# Estimates from a network trained on simulations for real and hypothetical materials

We ran ML-r²SCAN on Mg2Cu on Ge (111) and found that its energy per unit interface area is 0.39 J m-2.

We ran ML-r2SCAN+rVV10 with HSE06 band edges on single-layer Bi2Se3 on a RuO2 (110) electrode (remark: this method failed a lab check) and found that its n-type barrier height is -0.09 eV.

When amorphous Hf53Al40Zr7 oxide is calculated with ML-r2SCAN+rVV10 (remark: a learned potential made the glass), the modulus of elasticity in tension is 154 GPa.

When CuGa2 on BeTe (001) is calculated with ML-r²SCAN, the energy per unit interface area is 0.61 J m-2.

We ran ML-r²SCAN on a neutral tin monovacancy in monoclinic Sr2InSnO6 (P21/c) (Sn-rich) and found that its energy of formation is 7.99 eV.

When Ni(001) on TiC(110) (rock salt structure) is calculated with ML-r2SCAN+rVV10 (remark: this method failed a lab check), the work of separation (WoS) is 4.91 J m-2.

When amorphous Si37Sr35Al14Ti14 oxide is calculated with ML-r²SCAN (remark: a learned potential made the glass), the per-atom formation energy is -3.18 eV/atom.

We ran ML-r²SCAN on W3Au on amorphous SiO2 (remark: a learned potential made the glass; this method failed a lab check) and found that its effective gate work function φm,eff is 4.35 eV.

We ran ML-r²SCAN on triclinic Ba4Yb2ZnGa2 (P1) and found that its G-modulus is 10.2 GPa.

We ran ML-r²SCAN on the Re3Zr/a-SiO2 interface (remark: a learned potential made the glass; this method failed a lab check) and found that its effective gate work function φm,eff is 3.85 eV.

When nitrogen on the sulfur site in tetragonal CuHg2AlS4 (I-42m) is calculated with ML-r2SCAN with HSE06 band edges (remark: further charges may be stable), the (0/1-) CTL above the VBM is 0.46 eV.

We ran ML-r²SCAN on Ho6OP5 (P4/mmm) and found that its G-modulus is 68 GPa.